Task: estimate the ML-r2SCAN result for W in dilute solid solution in Cu (copper).
Answer: heat of solution from its element 2.58 eV

Q: What does ML-r2SCAN give for a TaRu gate on a-ZrO₂ (remark: a learned potential made the glass)?
A: The unrelaxed work of separation is 3.26 J/m².

Task: estimate the ML-r2SCAN result for BaSrMgSi₂O₇ (R3̄m).
Answer: predicted band gap 5.51 eV

Q: What does ML-LDA give for BaLuAg₆Ge₅ (P4mm)?
A: The shear modulus is 33.6 GPa.